rhombohedral CaGa₂TiO₆ (#146) / ML-r²SCAN / dimensionless Fröhlich coupling strength for electrons 5.3
hexagonal lanthanum chloride (#176) / ML-r2SCAN+rVV10 and r2SCAN / dimensionless Fröhlich coupling strength for electrons 11.9
tetragonal K₅(AsO₄)Se (#129) / ML-r²SCAN / dimensionless Fröhlich coupling strength for electrons 3.46
CsSm3F10 (Fm-3m) / ML-r²SCAN / dimensionless Fröhlich coupling strength for electrons 5.0
orthorhombic BaBiO₂I (#63) / ML-r²SCAN / dimensionless Fröhlich coupling strength for electrons 2.83
K4RaSi3O9 (Ama2) / ML-r²SCAN / dimensionless Fröhlich coupling strength for electrons 3.64
orthorhombic PrHf₂F₁₁ (#72) / ML-r²SCAN / dimensionless Fröhlich coupling strength for electrons 8.5
orthorhombic MgBaPtO₄ (#74) / ML-r²SCAN / dimensionless Fröhlich coupling strength for electrons 2.55